Surrogate-model predictions

Crystal & Functional & Remark & Work of separation per unit area [J m-2] \\
\hline
film of Nb$_{5}$B$_{6}$ (010) on TiS$_{3}$ (10-1) & surrogate r²SCAN+rVV10 & this method failed a lab check: work of separation & 4 \\
film of PdCu$_{3}$ (111) on HfSiS (001) & surrogate r²SCAN+rVV10 & - & 1.2 \\
film of Ag (110) on Mo$_{3}$Ga (100) & surrogate r²SCAN+rVV10 & - & 2.9 \\
film of ScPd$_{3}$ (111) on SiO$_{2}$ (101) (I-42d) & surrogate r²SCAN+rVV10 & this method failed a lab check: work of separation & 2.3 \\